Neural-network predictions for known or invented materials:

Calculations on Pmn21 Ag3PS4(110) on P-62m Pd2Ge(11-21) with ML-r²SCAN+rVV10 (remark: this method failed a lab check) yield an ideal work of separation of 1.13 J/m2.
With ML-r²SCAN+rVV10, we obtain for the Na$_{2}$S(110) (Fm$\bar{3}$m)/InP(110) (F$\bar{4}$3m) interface, fit 3 (remark: this method failed a lab check) an ideal work of separation of 0.95 J/m2.
With ML-r²SCAN+rVV10, we obtain for the GdAlO$_{3}$(001) (Pnma)/FeP$_{2}$(010) (Pnnm) interface (remark: this method failed a lab check) an ideal work of separation of 1.48 J/m2.
Calculations on Cmcm Sr2Ta2O7(010) on P63mc CdSe(0001)A with ML-r²SCAN+rVV10 (remark: this method failed a lab check) yield an ideal work of separation of 0.53 J/m2.
With ML-r²SCAN+rVV10, we obtain for the InSe(0001) (P6$_{3}$/mmc)/SiC$_{2}$N$_{4}$(110) (Pn$\bar{3}$m) interface (remark: this method failed a lab check) an ideal work of separation of 0.12 J/m2.
Calculations on Immm LiC(101) on Ia-3d Y3Al5O12(110) with ML-r²SCAN+rVV10 (remark: this method failed a lab check) yield an ideal work of separation of 1.57 J/m2.
Calculations on the Y$_{2}$BiO$_{2}$(001) (I4/mmm)/SrS(100) (Fm$\bar{3}$m) interface with ML-r²SCAN+rVV10 (remark: this method failed a lab check) yield an ideal work of separation of 0.85 J/m2.
Calculations on the GdGaO$_{3}$(100) (Pnma)/InF$_{3}$(10$\bar{1}$4) (R$\bar{3}$c) interface, fit 2 with ML-r²SCAN+rVV10 (remark: this method failed a lab check) yield an ideal work of separation of 2.13 J/m2.